Surrogate-model predictions

With ML-HSE06, we obtain for the Mg-on-C substitution with one Cu atom in an interstitial position as its nearest neighbour in diamond a complex binding energy for total charge 0 of 3.41 eV. With estimated HSE06, we obtain for the nearest-neighbour configuration of an empty Al lattice site and P substituting for Al in zinc-blende AlAs a binding energy (positive if they attract) (Fermi level at the valence band's top) of 0.36 eV. Calculations on the 1NN complex of Te at a site normally held by C with Mg on the Si sublattice in 4H-SiC with estimated HSE06 yield a binding energy (positive if they attract) (Fermi level at the conduction band's bottom) of 1.15 eV. Calculations on a nearest-neighbor pair of titanium substituting for beryllium and molybdenum at a beryllium site in α-BeO with estimated HSE06 (remark: shallow levels aren't counted) yield a ε(-3/-4) above the valence band maximum of 9.33 eV. Calculations on the Ba_Hf-Fe_i pair in monoclinic HfO2 with estimated HSE06 yield a binding energy of the pair in charge state 0 of 1.51 eV. Calculations on Ta substituting for In as a nearest neighbour of an extra Fe atom between lattice sites in zinc-blende InP with ML-HSE06 (remark: shallow levels aren't counted) yield a ε(+1/0) above the valence band maximum of 1.13 eV. With ML-HSE06, we obtain for La in interstitial configuration in charge state +3 in SiGe (ordered zinc-blende) a diffusion barrier of 1.72 eV. With surrogate HSE06, we obtain for a single C interstitial as a nearest neighbour of Mg occupying one Al site in sapphire (Al2O3) a binding energy (positive if they attract) (Mg_Al(-1) + C_i(+4) → Mg_Al–C_i(+3)) of 2.31 eV. With estimated HSE06, we obtain for calcium substituting for titanium paired with a S_O substitution in anatase TiO2 (remark: shallow levels aren't counted) a thermodynamic charge transition level (+6/+4) from the valence band of 1.38 eV. Calculations on Sc substituting for Ce and Na occupying one Ce site side by side in ceria (CeO2) with ML-estimated HSE06 yield a complex binding energy for total charge -1 of 0.83 eV. With ML-estimated HSE06, we obtain for a single Te atom replacing O next to the Na_Ga substitutional defect in β-Ga2O3 a defect-pair binding energy for Na_Ga(0) + Te_O(+4) → Na_Ga–Te_O(+4) of 4.87 eV. Calculations on Nb on In's site next to interstitial K in bixbyite In2O3 with surrogate HSE06 yield a binding energy of the pair in charge state +3 of -0.59 eV. Calculations on Cd on Si's site next to Na on Hf's site in zircon-type HfSiO4 with estimated HSE06 yield a binding energy of the neutral pair of 1.31 eV. Calculations on an extra, interstitial magnesium atom beside substitutional beryllium on the magnesium sublattice in rock-salt MgO with ML-estimated HSE06 yield a binding energy (positive if they attract) (Fermi level at mid-gap) of 1.11 eV. Calculations on a nearest-neighbor pair of a P atom occupying an O site and Ga substituting for Si in quartz (SiO2) (P3221) with ML-predicted HSE06 (remark: shallow levels aren't counted) yield a +4/+2 thermodynamic level below the CBM of 6.84 eV. Calculations on interstitially diffusing Se carrying total charge 0 in BAs (F-43m) (zinc-blende) with ML-r2SCAN yield a migration energy of 1.52 eV. With ML-HSE06, we obtain for a complex of an extra Mn atom between lattice sites and interstitial Co at nearest-neighbour separation in cubic BN a binding energy with pair and constituents neutral of 1.65 eV. Calculations on Mn on the Zr sublattice paired with a single Y atom replacing Zr at nearest-neighbour distance in ZrSiO4 (I41/amd) with surrogate HSE06 yield an association energy for Mn_Zr(-2) + Y_Zr(-1) → Mn_Zr–Y_Zr(-3) of -0.59 eV. With surrogate HSE06, we obtain for a complex of the Mn interstitial and substitutional As on the W site at nearest-neighbour separation in 2H-WSe2 a pair binding energy at total charge +2 of 1.3 eV. With ML-r2SCAN, we obtain for Mn(W) diffusing via V(W) in W (Im-3m) (bcc) a migration energy of 1.97 eV. With ML-predicted r2SCAN, we obtain for diffusing Si interstitials [-2] in CdTe (zinc-blende) a hopping barrier for long-range diffusion of 0.81 eV. With ML-estimated HSE06, we obtain for Hf at a site normally held by Y paired with a single Te atom replacing O at nearest-neighbour distance in cubic Y2O3 (remark: shallow levels aren't counted) an energy of the 0/-1 transition below the conduction band bottom of 0.56 eV. Calculations on the nearest-neighbour configuration of the As-on-Ga substitution and an extra Be atom between lattice sites in wurtzite GaN with estimated HSE06 (remark: shallow levels aren't counted) yield a location of ε(+2/+1) above the valence band edge of 2.88 eV. With ML-predicted HSE06, we obtain for the As_O-La_Zr complex in monoclinic ZrO2 (P21/c) a binding energy (positive if they attract) (Fermi level at the host's own trapped hole's level) of 0.89 eV.